Surrogate-model predictions

[ML-r2SCAN+rVV10] Ti₃SiC₂(0001)/ZnGeN₂(100) (remark: this method failed a lab check: work of separation): work of separation (WoS) = 4.21 J/m^2
[ML-r2SCAN+rVV10] Ta₂Se₃(101̄)/SrTiO₃(110) (remark: this method failed a lab check: work of separation): work of separation (WoS) = 0.63 J/m^2
[ML-r2SCAN+rVV10] Nb₃B₄(001)/ZnSiN₂(010) (remark: this method failed a lab check: work of separation): work of separation (WoS) = 2.87 J/m^2
[ML-r2SCAN+rVV10] HgPo(110)/ZrW₂(110): work of separation (WoS) = 3.12 J/m^2
[ML-r2SCAN+rVV10] DyH₂(110)/Pt(111): work of separation (WoS) = 3.43 J/m^2
[ML-r2SCAN+rVV10] Ba(110)–La₂SiO₅(1̄01) interface (remark: this method failed a lab check: a work of adhesion's change between two substrates): interfacial cleavage energy = 0.7 J/m^2
[ML-r2SCAN+rVV10] cubic BN(110)/CaTiO₃(100): work of separation (WoS) = 1.05 J/m^2
[ML-r2SCAN+rVV10] Ta(100)/Hf₂Ge(211): work of separation (WoS) = 3.8 J/m^2
[ML-r2SCAN+rVV10] ZrIr₃(111)/hexagonal Co(0001): work of separation (WoS) = 4.4 J/m^2
[ML-r2SCAN+rVV10] Pnma LaInO3(100) on Pnma CaSnO3(001): work of separation (WoS) = 2.71 J/m^2
[ML-r2SCAN+rVV10] ScPtSb(100)/AgLaOS(001): work of separation (WoS) = 1.51 J/m^2
[ML-r2SCAN+rVV10] TiTe₂(0001)/Dy₂O₂Te(101) (remark: this method failed a lab check: work of separation): work of separation (WoS) = 0.4 J/m^2